ML estimates for possibly hypothetical materials

SrCaGeSe2S2 (P3) was studied in ML-HSE, where its estimated energy gap equals 2.89 eV.

Within ML-HSE, zinc scandium gallium oxide (ZnSc2Ga2O7) (P-3) is found to have an estimated energy gap of 4.54 eV.

KTlMgSnO4 (R3c) was studied in ML-HSE, where its estimated energy gap equals 3.83 eV.

Within ML-HSE, lithium gold tantalum telluride (LiAu2TaTe4) (P-42m) is found to have an estimated energy gap of 1.69 eV.

barium calcium bismuth oxide (BaCaBi2O6) (P21) was studied in ML-HSE, where its estimated energy gap equals 1.44 eV.

Within ML-HSE, lithium bismuth titanium sulfide (LiBiTiS4) (Imma) is found to have an estimated energy gap of 0.99 eV.

SrSnTe5As2Se4 (Cmcm) was studied in ML-HSE, where its estimated energy gap equals 0.10 eV.

sodium vanadium bromide (Na2VBr6) (P-3) was studied in ML-HSE, where its estimated energy gap equals 1.45 eV.

Within ML-G0W0 with spin-orbit coupling, Zn4Sb2O9 (P63/m) is found to have an estimated energy gap of 3.72 eV.

C8H12O6P2 (P21/c) was studied in ML-GW (G₀W₀@r²SCAN), where its estimated energy gap equals 7.21 eV.

Ag3PbBi3ZnCl16 (P-4) was studied in an ML model of an optimally tuned hybrid with spin-orbit coupling, where its estimated energy gap equals 3.98 eV.

Within ML-HSE, magnesium zinc oxide (MgZn2O3) (P31m) is found to have an estimated energy gap of 3.15 eV.

Within ML-HSE06+D3, IrTeI (P21/m) is found to have an estimated energy gap of 1.24 eV.

Li4BeGePb2S7 (P21/m) was studied in ML-GW (G₀W₀@r²SCAN), where its estimated energy gap equals 3.23 eV.

YbAs3O6 (P-1) was studied in ML-HSEsol, where its estimated energy gap equals 3.57 eV.

Within ML-HSE, La12Al20O47Te (P1) is found to have an estimated energy gap of 3.54 eV.